Estimates from a network trained on simulations for possibly hypothetical materials.

| Formula | Symmetry | System | Theory | Remark | Result |
|---|---|---|---|---|---|
| FeIr₂Ru₂ | No. 65 | - | ML-r²SCAN, quasi-harmonic to first order | - | mean linear thermal expansion at 300 K by r2SCAN 7.6 10⁻⁶/K |
| CuZnGaS₃ | No. 122 | temperature: 300 | ML-r²SCAN+rVV10 | - | mean lattice thermal conductivity with one isotope of each element at 300 K by the Boltzmann equation in r2SCAN 13.0 W/(m K) |
| Ac₂Mg₆Sb₃As₃ | No. 14 | Li(Mg) | ML-DD-RSH-CAM | further charges may be stable | transition level above valence band (0/-1) 0.00 eV |
| CePtSe(10-10) | No. 194 | - | ML-DFT-r2SCAN | - | adsorption energy of HCOO by r2SCAN -2.65 eV |
| Sr₂SnGe₃(NO₄)₆ | No. 4 | - | ML-DFT-PBEsol | - | formation energy -1.15 eV/atom |
| Y₂ScGa | No. 123 | - | ML-DFT-r2SCAN | - | shear modulus 35.9 GPa |
| ZnSb | Pbca | Sn on Sb's site | ML-DFT-HSE06 | further charges may be stable | transition level above valence band (0/-1) 0.00 eV |
| amorphous Sc75La20Al5 oxynitride with 43% N | - | - | ML-r²SCAN+rVV10 | a learned potential made the glass | density 4.48 g/cm³ |
| BaSrO₂(10-10) | No. 189 | from the bulk band edges | ML-DFT-r2SCAN | - | ionization potential 3.12 eV |
| Zr₂Sn | No. 189 | - | ML-DFT-HSE06 | - | predicted band gap 0.00 eV |
| La₅RuSn₃ | No. 193 | pair of Ru_Sn and Sn_Ru antisite defects, charge: 0 | ML-DFT-r2SCAN | - | energy to exchange two nearby atoms 1.45 eV |
| Re₂BeSi₃(100) | No. 38 | - | ML-DFT-r2SCAN | - | surface energy 2.47 J/m2 |
| Zr₅As₅Se₃S₂ | No. 164 | - | ML-DFT-HSE06 | - | predicted band gap 0.00 eV |
| BaₓPb₁₋ₓSnO₃ (x = 0.5)/Ca₀.₅Pb₀.₅Sn₀.₅Ti₀.₅O₃ interface grown on GdScO₃(001) | - | - | an ML model of a dielectric-dependent hybrid with spin–orbit coupling | this method failed a lab check | hole barrier from the first layer into the second -0.94 eV |
| Zn₂SiS₄ | No. 82 | - | ML-DFT-r2SCAN | - | electronic permittivity by r2SCAN 5.33 |
| Na₉Ag₃BiTa₃O₁₆ | No. 160 | V(O)×, in the oxygen-rich limit | ML-DFT-r2SCAN | - | formation energy 2.03 eV |